Machine-learning estimates for known or invented materials (not first-principles results):

K3Rb9Nb2P8 in P63mc
functional: ML-r²SCAN+rVV10
stiffness coefficient c11: 40 GPa

BaSr3Nb4Ag8Au8 in P1
functional: ML-DFT (r2SCAN)
stiffness coefficient c11: 118 GPa

RhPt4Cu5 in P-1
functional: ML-DFT (r2SCAN)
stiffness coefficient c11: 318 GPa

Sc4RuB in I422
functional: ML-DFT (r2SCAN)
stiffness coefficient c11: 135 GPa

Sc3Ta3Ni6As4 in P-4m2
functional: ML-DFT (r2SCAN)
stiffness coefficient c11: 259 GPa

YNb2O6 in C2/m
functional: ML-DFT (r2SCAN)
stiffness coefficient c11: 241 GPa

Ba2CuSi2O7 in P-421m
functional: ML-r²SCAN and HSE06
stiffness coefficient c11: 162 GPa

ZrCuIn5 in P4/mmm
functional: ML-DFT (r2SCAN)
stiffness coefficient c11: 105 GPa

Sc4Co3In in P4/mmm
functional: ML-DFT (r2SCAN)
stiffness coefficient c11: 177 GPa

K2ThSi2O7 in P-1
functional: ML-DFT (r2SCAN)
stiffness coefficient c11: 119 GPa

Y3TiIn3O11 in P42/nmc
functional: ML-DFT (r2SCAN)
stiffness coefficient c11: 271 GPa

Zr3CoMo2C in Fd-3m
functional: ML-DFT (r2SCAN)
stiffness coefficient c11: 315 GPa

Y16AlCo3Ag4Pt8 in P2/m
functional: ML-DFT (r2SCAN)
stiffness coefficient c11: 137 GPa

LaAg2O4 in C2/c
functional: ML-DFT (r2SCAN)
stiffness coefficient c11: 190 GPa

ZnMnAuS6 in P42nm
functional: ML-r²SCAN+U
stiffness coefficient c11: 84 GPa

Au7P10I in P-62m
functional: ML-DFT (r2SCAN)
stiffness coefficient c11: 151 GPa

Sr2GaSbSe5 in Cmc21
functional: ML-r²SCAN+rVV10
stiffness coefficient c11: 93 GPa

Zr2NiAsN in P63/mmc
functional: ML-DFT (r2SCAN)
stiffness coefficient c11: 319 GPa

CaYMn2 in Fm-3m
functional: ML-DFT (r2SCAN)
stiffness coefficient c11: 75 GPa

Gd3In3TiS8 in C2
functional: ML-r²SCAN+rVV10
stiffness coefficient c11: 78 GPa

CaMn2PdO4 in C2/c
functional: ML-r²SCAN+U
stiffness coefficient c11: 215 GPa

Ti2AuPt in Pmmn
functional: ML-DFT (r2SCAN)
stiffness coefficient c11: 276 GPa

NaTl3(H2PO3)6(HPO3)2 in P-1
functional: ML-DFT (r2SCAN)
stiffness coefficient c11: 33 GPa

GaTi2Fe9 in R-3m
functional: ML-DFT (r2SCAN)
stiffness coefficient c11: 267 GPa

SrRhZn3 in P4/nmm
functional: ML-DFT (r2SCAN)
stiffness coefficient c11: 95 GPa

Mg2TaSn in P63/mmc
functional: ML-DFT (r2SCAN)
stiffness coefficient c11: 163 GPa

SnCr6Se4S4 in P1
functional: ML-DFT (r2SCAN)
stiffness coefficient c11: 89 GPa

Ti2CrPt in P4/mmm
functional: ML-DFT (r2SCAN)
stiffness coefficient c11: 273 GPa

LaZrNi2 in P4/mmm
functional: ML-DFT (r2SCAN)
stiffness coefficient c11: 151 GPa

Y4InTeO2 in P2/m
functional: ML-DFT (r2SCAN)
stiffness coefficient c11: 130 GPa

Ba5Y5In18Sn12 in Pmm2
functional: ML-DFT (r2SCAN)
stiffness coefficient c11: 77 GPa

Y3Rh2Sb3 in C2/m
functional: ML-DFT (r2SCAN)
stiffness coefficient c11: 136 GPa